Estimates for ideal, clean interfaces

Compound & Functional & Remark & Ideal work of separation [J/m²] \\
\hline
hexagonal WC(112̄0)/Co2Si-type Ni₂Ge(100) interface & surrogate r²SCAN+rVV10 & - & 3.73 \\
trigonal Li₂ZrF₆(101̄1)/monoclinic Y₂SiO₅(201̄) interface & surrogate r²SCAN+rVV10 & - & 1.28 \\
Fm-3m BaO(100) on R-3m CaGa2As2(10-14) & surrogate r²SCAN+rVV10 & - & 0.93 \\
tetragonal Hf₂Si(101)/orthorhombic CoB(001) interface & surrogate r²SCAN+rVV10 & - & 4.31 \\
tetragonal ZrH₂(112)/tetragonal MoO₂(001) interface & surrogate r²SCAN+rVV10 & - & 3.01 \\
hexagonal SrAg₅(0001)/rhombohedral InF₃(011̄2) interface & surrogate r²SCAN+rVV10 & this method failed a lab check: work of separation & 1.8 \\
cubic CsBr(110)/γ-Sr₂GeSe₄(100) interface & surrogate r²SCAN+rVV10 & - & 0.5 \\
orthorhombic CaAg(001)/orthorhombic LaInO₃(100) interface & surrogate r²SCAN+rVV10 & this method failed a lab check: work of separation & 1.72 \\
hexagonal MoN(101̄1)/orthorhombic PtGe₂(010) interface & surrogate r²SCAN+rVV10 & - & 2.23 \\
inverse perovskite Ti₃AlN(111)/orthorhombic RuSb₂(010) interface & surrogate r²SCAN+rVV10 & this method failed a lab check: work of separation & 2.64 \\
rhombohedral PtTe(0001)/cubic PbTe(111) interface & surrogate r²SCAN+rVV10 & this method failed a lab check: work of separation & 0.4 \\
interface between Co(0001) and Mo₂B(101) & surrogate r²SCAN+rVV10 & this method has passed no lab check, and failed one on pairs that react & 4.48 \\